Estimates, from a fitted model

Panel (b): Gd1 In1 Ni6 Pd1 Sn5, room-temperature ML-estimated hardness 4.88 gigapascals.

Panel (b): Na3SmS3, room-temperature ML-estimated total thermal conductivity 0.91 W/(m K).

Panel (b): Bi3 Cl2 Hg1 O6 Sr2, room-temperature ML-estimated total thermal conductivity 0.79 W/(m K).

Panel (b): Hf2 Lu2 O7, room-temperature ML-estimated hardness 11.1 gigapascals.

Panel (b): Fe₂.₉₂₅Ca₀.₀₈₁Mg₀.₀₄₈₃Zn₀.₀₂₀₇V₁.₉Si₃O₁₂, room-temperature ML-estimated shear modulus 67 GPa.

Panel (b): IrIn0.25Al0.75S, room-temperature ML-estimated bandgap 1.7 eV.

Panel (b): La1 O1 Se1 V1, room-temperature ML-estimated total thermal conductivity 3.11 W/(m K).

Panel (b): Sc2Ni, room-temperature ML-estimated bulk modulus 51 GPa.